Machine-learning estimates for known or invented materials

formula; symmetry; case; functional; remark; acceptor ionization energy (0/-) [eV]
tetragonal InAlN2; I-42d, No. 122; Mg_In center; ML-DD-RSH-CAM; further charges may be stable; 0.8
triclinic Ag2VO2(AsO4); P-1, No. 2; Si_As center; ML-r2SCAN with HSE06 band edges; further charges may be stable; 0.9
monoclinic KEuAsSe3; P2_1/c, No. 14; V_As center; ML-r2SCAN+rVV10 with HSE06 band edges; further charges may be stable; 0.8
rhombohedral BaHf(BO3)2; R-3c, No. 167; Nb_Hf center; ML-r2SCAN with HSE06 band edges; further charges may be stable; 4.7